Calculated results with some random noise added

{"compound": "low quartz (SiO2)", "system": "vacancy left by a missing O atom adjacent to a vacancy on the Si sublattice", "method": "approximate HSE06", "remark": "v_O–v_Si(-4) may not be converged; v_Si(-4) may not be converged", "reaction energy gain for v_O(0) + v_Si(-4) → v_O–v_Si(-4) [eV]": 0.82}
{"compound": "bixbyite Y2O3", "system": "complex of Ca substituting for Y and N substituting for O", "method": "approximate HSE06", "binding energy in the neutral charge state [eV]": 1.24}
{"compound": "cubic BN", "system": "C on the N sublattice adjacent to H at an interstitial site", "method": "approximate HSE06", "complex binding energy, C_N(-1) + H_i(+1) → C_N–H_i(0) [eV]": 2.35}
{"compound": "β-Si3N4", "system": "C_Si substitutional defect immediately neighbouring a single Ge atom replacing Si", "method": "approximate HSE06", "binding energy associated with C_Si(-1) + Ge_Si(0) → C_Si–Ge_Si(-1) [eV]": 0.29}